Machine-learning estimates, not calculations

Formula; Symmetry; System; Method; Migration barrier [eV]
MgO; Fm-3m; Pd migration by the interstitial mechanism, rock-salt, charge +1; ML-predicted r2SCAN; 0.42
zinc-blende GaP; -; interstitial fluorine diffusion, q = +1; ML-predicted r2SCAN; 1.5
fcc Pt; -; V_Pt-mediated Sn_Pt diffusion; ML-estimated r2SCAN; 1.42
rhombohedral LaAlO₃; -; interstitial nitrogen diffusion, q = -1; surrogate HSE06; 1.54
tetragonal SrTiO₃; -; interstitial nickel diffusion, q = +2; ML-estimated r2SCAN; 2.03
bixbyite In₂O₃; -; interstitial zinc diffusion, q = 0; surrogate HSE06; 0.66
4H-SiC; -; V_Si-mediated Mo_Si diffusion, q = -1; ML-estimated HSE06; 4.22
Cu2O; Pn-3m; Fe migration by the interstitial mechanism, cuprite, charge +3; surrogate HSE06; 0.41
zinc-blende ZnTe; -; interstitial nitrogen diffusion, q = -3; ML-predicted r2SCAN; 1.39
wurtzite AlN; -; V_Al-mediated Ta_Al diffusion, q = -1; estimated r2SCAN; 3.04
fluorite-type CoSi₂; -; V_Si-mediated Ru_Si diffusion; surrogate r2SCAN; 1.98
anatase TiO₂; -; interstitial antimony diffusion, q = -1; ML-estimated r2SCAN; 0.99
monoclinic ZrO₂; -; interstitial silicon diffusion, q = 0; ML-predicted r2SCAN; 2.23
β-Si₃N₄; -; interstitial gold diffusion, q = 0; ML-estimated r2SCAN; 0.22
wurtzite ZnO; -; V_Zn-mediated Zr_Zn diffusion, q = -2; estimated r2SCAN; 1.39
rhombohedral YOF; -; interstitial bromine diffusion, q = +1; ML-HSE06; 1.27
zinc-blende CdTe; -; interstitial ruthenium diffusion, q = 0; ML-predicted r2SCAN; 0.78
zinc-blende ZnSe; -; interstitial germanium diffusion, q = +4; estimated r2SCAN; 1.62
CaF2; Fm-3m; S migration by the vacancy mechanism, fluorite-type, on F's site, paired with a vacancy of F, charge +2; ML-HSE06; 1.7
rhombohedral LiTaO₃; -; interstitial sulfur diffusion, q = -2; ML-estimated HSE06; 1.12
WSe2; P63/mmc; Ge migration by the interstitial mechanism, bulk 2H, charge -2; surrogate r2SCAN; 1.28
zinc-blende BAs; -; interstitial chromium diffusion, q = +1; ML-predicted r2SCAN; 1.98
GaN; P63mc; Re migration by the vacancy mechanism, wurtzite, on Ga's site, paired with a vacancy of Ga, charge -3; ML-predicted r2SCAN; 2.38
wurtzite BeO; -; interstitial chromium diffusion, q = +3; ML-r2SCAN; 2.21